Approximate values from a learned model for real and hypothetical materials:

ML-DFT (r2SCAN) run on C14H12N2O4S in P21/m finished: low-frequency dielectric constant = 4.24
ML-r²SCAN+U and HSE06 run on MnGeF6 in P21/c finished: low-frequency dielectric constant = 5.63